Compound	Symmetry	Case	Functional	Remark	Result
InTlNa$_2$Se$_4$	I-4	-	ML-r2SCAN	-	static dielectric constant ε$_0$ 9.6
Bi$_3$Cu$_2$La$_5$Sb$_2$ (01-14)	P-3m1	-	ML-RPBE	-	RPBE adsorption energy of H -0.50 eV
InAsP (P content 37.5%)/In$_{0.625}$Al$_{0.375}$As$_{0.4375}$P$_{0.5625}$, strained to In$_{0.625}$Ga$_{0.375}$As (001)	-	-	ML-HSE06 + spin-orbit coupling	this method failed a lab check	CBO (In$_{0.625}$Al$_{0.375}$As$_{0.4375}$P$_{0.5625}$ relative to InAs$_{0.625}$P$_{0.375}$) 0.58 eV
non-crystalline Si$_{0.88}$Y$_{0.12}$O$_{1.94}$	-	-	an ML model of a learned potential	-	density (d) 2.49 g/cc
Bi8Sb7AsO24	Cc	-	ML-r2SCAN+U and HSE06	-	high-frequency relative permittivity 5.52
Ti$_7$MnO$_{16}$ (100)	P2$_1$/m	from the bulk band edges	ML-r2SCAN+U	-	IP 7.72 eV
BaTiIrO6	P312	-	ML-r2SCAN	-	effective mass of electrons 4.8 mₑ
MgCl$_2$ homobilayer (parent space group 164)	-	-	ML-r2SCAN+rVV10	this method failed a lab check	W$_{sep}$ 0.168 J/m²
Fe$_2$TiP$_2$ (001)	I4/mmm	-	ML-r2SCAN	-	electron work function 3.63 eV
non-crystalline AlSiO$_x$N$_y$ (Al:Si = 56:44, O:N = 76:24)	-	-	an ML model of a learned potential	-	density (d) 2.77 g/cc
WGe$_2$ in contact with c-BN(110)	-	-	ML-r2SCAN with HSE06 band edges	this method failed a lab check	Φ$_{Bn}$ 2.99 eV
W(110) on Sr2TiO4(001) (K2NiF4 structure)	-	-	ML-r2SCAN+rVV10 with HSE06 band edges	-	Φ$_{Bn}$ -0.19 eV